Estimates, from a fitted model

Table. ML-estimated band gap [electronvolts].
Ca3Si0.95Ge0.05O (Pm-3m, No. 221) 0.8
Nb4Li2Se4O19 3.6
Na1.84K0.16In2GeSe6 2.5
Ba2Ca2Bi1.2In0.8S (I4/mmm) 0.62
CsDyFeTe3 0.79
Zn0.06Be2.94Sb2 0.71
ZnMgGeSe4 (Ama2, No. 40) 2.3
HIO2F2 4.5
Cs6PSe5Br 2.5
ZnB2S4 3.6
Cs3NbS0.75Se3.25 2.7
HfCs4S4 3.5
ReLa6LiI12 0.74
Cu1.7ZnSe4Ag0.3Sn 1.0
Re3YRbO8 0.9
YCuSe1.99S0.01 1.8
CoBaRb2GeSe5 1.6
CuMoN2 1.1
FeI1.7Br0.3 4.4
As2Os0.7Cu0.3 0.77
NiP2O6 5.0
AgIn5Tl4ZrS12 2.0
Gd2O12W3 4.4
Ga6O0.1Te9.9Pb 1.0
K0.94Rb0.06Fe2IrO5 1.3
LiSb 0.57
BiBSeO2 2.0
Li4MoO8Sc 3.3
Gd1.88Y0.12O3 5.5
AlAs0.06Sb0.94 1.6
SiP1.94As0.06 1.7
Zn0.87Cu0.13O 2.9